Estimates, from a fitted model

compound | ML-estimated elastic constant C44 [gigapascals]
Br5 Sb1 is 5.0
Al1 Co1 Tb1 is 51
Pt1 V2 is 100
Ag1 C3 is 12
Na0.4Li0.6 is 6.3
Mg1 N1 is 73
Rb6Hg9MoSe14 is 9
Al1 Fe7 is 120
B2 C1 Cu2 Ho1 is 51
Ag1 Cl4 Cs3 is 4.6
Pr1.4Bi0.6Ru2Cl6.94 is 15
Cu0.15Pd0.85 [Fm-3m] is 80
Br6 Ir1 Rb2 is 7.6
Sr(AgO)2 is 25
InFe is 45
Ni7 P16 Zr6 [Fm-3m] is 78
Cu3 Zr1 is 49
NbPtW [Im-3m] is 100
Pd0.44Pt0.56 is 80
B3 Cr3 O18 Sr3 Te2 is 43
Ti0.8Ta0.2 is 31
Sm2Ru2S7 [Fd-3m] is 54
Cl6 Ho1 Na1 Rb2 is 9
Al0.8Pd6.32Mo0.8096W0.0704 [Pm-3m] is 100
Fe0.77Hf0.23 is 90
Zn0.95Co0.05O2H2 is 15
Gd2Ti2Se7 is 28
Rb4ZnCl6 is 6.1
Al1 Cr1 Tm1 [P63/mmc] is 53
Cl6 Na1 Sb1 Tl2 [Fm-3m] is 9
Ge2 O10 Pt3 is 110
TbAgCl2F2 is 17